At the ML-r2SCAN+U level, TlCrMnO5 [P-1] shows a magnetic moment of 0.023 μB/atom. According to ML-r²SCAN, PtSbP [C2] has a max. piezo charge constant d (shear mode) of 3.05 pC/N. According to ML-r2SCAN+U and HSE06, Ni6ZnP2Se8O4 [P2_1/c] has a birefringence δ of 0.118. According to ML-r2SCAN+U, Mo4Ag2Fe8CsF42 [R3] has a specific heat cv at 298 K of 0.605 kJ/(kg K).